Ca2Ir2Si2C [C2/m] was studied in ML-DFT (r2SCAN), where its absorption of a small sphere in water (700 to 1350 nm) equals 7.41 μm²/μm³.
Within ML-DFT (r2SCAN), RbCu2S3 [Cmcm] is found to have an absorption of a small sphere in water (700 to 1350 nm) of 19.2 μm²/μm³.
Within ML-DFT (r2SCAN), AlCN₂Zr₄ [P6₃/mmc] is found to have an absorption of a small sphere in water (700 to 1350 nm) of 4.86 μm²/μm³.
Mn4Zn13 [C2/m] was studied in ML-DFT (r2SCAN), where its absorption of a small sphere in water (700 to 1350 nm) equals 4.28 μm²/μm³.
Hf₂PtSb₂Ti₈Zr₃ [R32] was studied in ML-DFT (r2SCAN), where its absorption of a small sphere in water (700 to 1350 nm) equals 4.27 μm²/μm³.
Within ML-DFT (r2SCAN), Ge₂PtRhZr₂ [Pmc2₁] is found to have an absorption of a small sphere in water (700 to 1350 nm) of 3.99 μm²/μm³.
Within ML-r2SCAN+rVV10, Ge4AsSeS2 [P2/m] is found to have an absorption of a small sphere in water (700 to 1350 nm) of 2.74 μm²/μm³.
Within ML-DFT (r2SCAN), AlIr₂Y₂ [Immm] is found to have an absorption of a small sphere in water (700 to 1350 nm) of 6.38 μm²/μm³.
Within ML-DFT (r2SCAN), Sc8GeAs3S4 [P3m1] is found to have an absorption of a small sphere in water (700 to 1350 nm) of 11.8 μm²/μm³.
Y6Ta23Au [Fm-3m] was studied in ML-DFT (r2SCAN), where its absorption of a small sphere in water (700 to 1350 nm) equals 4.60 μm²/μm³.
Within ML-DFT (r2SCAN), Ge₃La₂Ni₄Sn [P4̄m2] is found to have an absorption of a small sphere in water (700 to 1350 nm) of 7.79 μm²/μm³.
Within ML-DFT (r2SCAN), NdPrTe₂ [P6₃mc] is found to have an absorption of a small sphere in water (700 to 1350 nm) of 12.1 μm²/μm³.
LaRh₂Zr₃ [P6/mmm] was studied in ML-DFT (r2SCAN), where its absorption of a small sphere in water (700 to 1350 nm) equals 4.60 μm²/μm³.
Within ML-DFT (r2SCAN), Ca₂CuHgHo₂Zn [P4/mmm] is found to have an absorption of a small sphere in water (700 to 1350 nm) of 7.01 μm²/μm³.
Mn8Co3Rh28Au35 [P4/mmm] was studied in ML-DFT (r2SCAN), where its absorption of a small sphere in water (700 to 1350 nm) equals 3.85 μm²/μm³.
HfNbV₄ [F4̄3m] was studied in ML-DFT (r2SCAN), where its absorption of a small sphere in water (700 to 1350 nm) equals 3.51 μm²/μm³.
Within ML-DFT (r2SCAN), Ge₃Pd₉Sr [C2/m] is found to have an absorption of a small sphere in water (700 to 1350 nm) of 5.20 μm²/μm³.
Within ML-DFT (r2SCAN), La₂Pd₃PtSn₄ [P4̄m2] is found to have an absorption of a small sphere in water (700 to 1350 nm) of 6.97 μm²/μm³.
Y3Sc3Zn2Hg2As12 [P4mm] was studied in ML-DFT (r2SCAN), where its absorption of a small sphere in water (700 to 1350 nm) equals 6.22 μm²/μm³.
Cr₆PtRu₃Si₃ [P4mm] was studied in ML-DFT (r2SCAN), where its absorption of a small sphere in water (700 to 1350 nm) equals 3.69 μm²/μm³.
MoNi6In [P4/mmm] was studied in ML-DFT (r2SCAN), where its absorption of a small sphere in water (700 to 1350 nm) equals 2.55 μm²/μm³.
Within ML-DFT (r2SCAN), Co₄La₂RuSn₃ [I4/mmm] is found to have an absorption of a small sphere in water (700 to 1350 nm) of 5.46 μm²/μm³.
Within ML-DFT (r2SCAN), Ba₂Ca₂Sr₅ [P2₁/c] is found to have an absorption of a small sphere in water (700 to 1350 nm) of 7.54 μm²/μm³.
WPdNiC [I-4m2] was studied in ML-DFT (r2SCAN), where its absorption of a small sphere in water (700 to 1350 nm) equals 4.41 μm²/μm³.
Within ML-DFT (r2SCAN), Mg4NiRh [Cmmm] is found to have an absorption of a small sphere in water (700 to 1350 nm) of 5.99 μm²/μm³.
Br₁₀Cr₁₂F₅In₆ [R3m] was studied in ML-DFT (r2SCAN), where its absorption of a small sphere in water (700 to 1350 nm) equals 4.35 μm²/μm³.
MgY2 [R-3m] was studied in ML-DFT (r2SCAN), where its absorption of a small sphere in water (700 to 1350 nm) equals 5.75 μm²/μm³.
Within ML-r2SCAN+rVV10, O₈SbZr₃ [R3̄m] is found to have an absorption of a small sphere in water (700 to 1350 nm) of 2.28 μm²/μm³.
Y2Ni5AsPd11 [P-3m1] was studied in ML-DFT (r2SCAN), where its absorption of a small sphere in water (700 to 1350 nm) equals 4.72 μm²/μm³.
Mg4Cu5Sn4 [R3m] was studied in ML-DFT (r2SCAN), where its absorption of a small sphere in water (700 to 1350 nm) equals 6.74 μm²/μm³.
MgMnNi2Ge2 [R3m] was studied in ML-DFT (r2SCAN), where its absorption of a small sphere in water (700 to 1350 nm) equals 6.91 μm²/μm³.
B₆Ir₉Y₂ [P6/mmm] was studied in ML-DFT (r2SCAN), where its absorption of a small sphere in water (700 to 1350 nm) equals 6.78 μm²/μm³.